Approximate values: calculated results with some random noise added.

The table lists the approximate HSE06 association energy for ($\mathrm{C_{O}}$–$\mathrm{Cu_{i}}$) (q = +5) formed from $\mathrm{C_{O}}$ (q = +3) + $\mathrm{Cu_{i}}$ (q = +2) (positive = bound) for C on O's site next to interstitial Cu in alpha-Al2O3 (R-3c) (remark: C_O–Cu_i(+5) can rearrange into a lower defect; C_O–Cu_i(+5) may not be converged; the host may rearrange around C_O–Cu_i(+5); a level of C_O–Cu_i may be missing) as -0.76 eV.
If you need the association energy for ($\mathrm{Ti_{Hf}}$–$\mathrm{Y_{Hf}}$) (q = -2) formed from $\mathrm{Ti_{Hf}}$ (q = -1) + $\mathrm{Y_{Hf}}$ (q = -1) (positive = bound) for the complex formed by substitutional Ti on the Hf site and substitutional Y on the Hf site in ordered Hf$_{0.5}$Zr$_{0.5}$O$_2$ (Pc, an ordered alloy), approximate r2SCAN gives about 0.0 eV.
Next is the complex formed by substitutional In on the Zn site and H at an interstitial site in sphalerite zinc selenide, where approximate r2SCAN puts the association energy for ($\mathrm{In_{Zn}}$–$\mathrm{H_{i}}$) (q = +2) formed from $\mathrm{In_{Zn}}$ (q = +1) + $\mathrm{H_{i}}$ (q = +1) (positive = bound) at about -0.44 eV.
For an indium–phosphorus divacancy in cubic indium phosphide (F-43m) (remark: v_In can rearrange into a lower defect), the approximate HSE06 association energy for E$_F$ at the CBM (positive = bound) is 1.50 eV.
Here the association energy for ($\mathrm{Si_{Al}}$–$\mathrm{H_{i}}$) (q = +2) formed from $\mathrm{Si_{Al}}$ (q = +1) + $\mathrm{H_{i}}$ (q = +1) (positive = bound) for the complex formed by substitutional Si on the Al site and H at an interstitial site in alpha-alumina (R-3c) is given by approximate PBE0 as about -0.4 eV.
With exchange and correlation described by approximate HSE06, the association energy for ($\mathrm{Be_{Ga}}$–$\mathrm{Zr_{Ga}}$) (q = +1) formed from $\mathrm{Be_{Ga}}$ (q = 0) + $\mathrm{Zr_{Ga}}$ (q = +1) (positive = bound) for the complex formed by substitutional Be on the Ga site and substitutional Zr on the Ga site in β-gallium oxide (C2/m) is 0.1 eV.
For the association energy for ($\mathrm{N_{O}}$–$\mathrm{P_{Ge}}$) (q = +1) formed from $\mathrm{N_{O}}$ (q = 0) + $\mathrm{P_{Ge}}$ (q = +1) (positive = bound) for the complex formed by substitutional N on the O site and substitutional P on the Ge site in alpha-quartz germanium dioxide (P3$_1$21), the approximate HSE06 value is about -0.1 eV.
Estimated association energy for E$_F$ at midgap (positive = bound) for Mg on Zr's site next to interstitial F in monoclinic ZrO2 (P21/c) (remark: Mg_Zr–F_i can rearrange into a lower defect; F_i can rearrange into a lower defect) (approximate HSE06): about -0.1 eV.
The predicted association energy for ($\mathrm{Sr_{La}}$–$\mathrm{Sr_{La}}$) (q = -2) formed from $\mathrm{Sr_{La}}$ (q = -1) + $\mathrm{Sr_{La}}$ (q = -1) (positive = bound) for the complex formed by substitutional Sr on the La site and substitutional Sr on the La site in rhombohedral lanthanum aluminate (R-3c), using approximate r2SCAN, is about 0.0 eV.
The short answer is that the approximate HSE06 association energy for ($\mathrm{N_{S}}$–$\mathrm{P_{S}}$) (q = 0) formed from $\mathrm{N_{S}}$ (q = 0) + $\mathrm{P_{S}}$ (q = -1) + h⁺ (positive = bound) for the complex formed by substitutional N on the S site and substitutional P on the S site in molybdenite (molybdenum disulfide) (P6$_3$/mmc) is 0.7 eV.
[approximate r2SCAN] The association energy for ($\mathrm{Nb_{Hf}}$–$\mathrm{S_{O}}$) (q = +7) formed from $\mathrm{Nb_{Hf}}$ (q = +1) + $\mathrm{S_{O}}$ (q = +6) (positive = bound) for the complex formed by substitutional Nb on the Hf site and substitutional S on the O site in monoclinic hafnium oxide (remark: Nb_Hf–S_O(+7) may not be converged; the host may rearrange around S_O(+6); S_O(+6) may not be converged; a level of Nb_Hf–S_O may be missing) is -1.5 eV.
For Mg on Hf's site next to Y on Hf's site in monoclinic HfO2 (P21/c) (remark: the host may rearrange around Mg_Hf–Y_Hf(+1); the host may rearrange around Mg_Hf(+1)), approximate HSE06 gives the association energy for ($\mathrm{Mg_{Hf}}$–$\mathrm{Y_{Hf}}$) (q = +1) formed from $\mathrm{Mg_{Hf}}$ (q = +1) + $\mathrm{Y_{Hf}}$ (q = 0) (positive = bound) as 0.83 eV.
